ML estimates for real and hypothetical materials (not calculations):

## amorphous SiO2/HfO2 with an oxide layer of Sc
ML-DFT (r2SCAN) results
remark: a learned potential made the glass; this method failed a lab check; the HfO2 is largely crystalline
gate threshold voltage shift: -0.12 V

## amorphous La39Al37Hf20Ni4 oxide
ML-r2SCAN+rVV10 results
remark: a learned potential made the glass
modulus of elasticity: 104 GPa

## orthorhombic Ra₂TeO₅ (010) (space group Pnma)
ML-DFT (r2SCAN) results
ionization energy: 4.4 eV

## tetragonal CdGeN₂ (space group I4̄2d), point defect In(Cd)
ML-r2SCAN with HSE06 band edges results
remark: further charges may be stable
E(+1/0) - E_VBM: 2.0 eV